Estimates, from a fitted model

For each compound: ML-estimated lattice constant c [Å]; ML-estimated energy of formation [eV/atom]; ML-estimated characteristic Debye temperature [K]
Al3TbBa3O9 (#185), 12.99 -3.48 397
Rb6GeSO8 (#141), 11.41 -2.00 240
EuFe2As1.57P0.43 (#139), 11.96 -0.73 259
P63/mcm Pr3NiBi5, 5.88 -0.79 174
Pt5SbC2 (#140), 7.87 0.03 202
P4/nmm NdCu2Ir2, 9.30 -0.35 225
Ga2Sc6Ba7O19 (#194), 20.75 -3.38 413
GaTbSb (#139), 10.18 -0.85 243
Ag2TiHo3 (#99), 8.85 -0.22 205
Sr0.62Mg0.38TiO3 (#140), 8.66 -3.39 563
MoNb2O2 (#127), 7.04 -1.65 468
BiZnAsO (#129), 11.89 -0.68 187
Mg0.044Hf0.044Al0.8938Ga0.0182N (#186), 8.22 -1.61 827
P-421c Tl3AsSe4, 7.26 -0.26 110
P4/mmm Ga2PdRu, 5.24 -0.56 355
La0.03Gd0.97 (#194), 8.04 -0.08 178